Machine-learning estimates, not calculations

When As_Si bound to a nearest-neighbour Si vacancy in the +1 charge state in Si [Fd-3m] (diamond-cubic) is calculated with surrogate HSE06, the hopping barrier for long-range diffusion is 1.25 eV.
We ran surrogate r2SCAN on He migration by the interstitial mechanism in SiC [F-43m] (3C, charge +2) and found that its migration enthalpy is 1.86 eV.
When the Ta_W-Ti_W pair in 2H-WSe2 [P63/mmc] is calculated with estimated HSE06, the neutral binding energy is 0.09 eV.
We ran ML-predicted HSE06 on a complex of Sn occupying one Ca site and a single O atom replacing F at nearest-neighbour separation in CaF2 [Fm-3m] and found that its binding energy (positive if they attract) (O_F(-1) + Sn_Ca(0) → O_F–Sn_Ca(-1)) is 0.68 eV.